Crystal; Symmetry; System; Functional; Remark; Result
(100)-oriented GaNbO3 surface; P-1; -; ML-r2SCAN; -; ionization potential (IP) 5.31 eV
Sr2GeSe4; Ama2; phosphorus substitutional on selenium (P_Se); ML-r2SCAN+rVV10 with HSE06 band edges; further charges may be stable; (0/−) thermodynamic transition level above the valence band edge 1.21 eV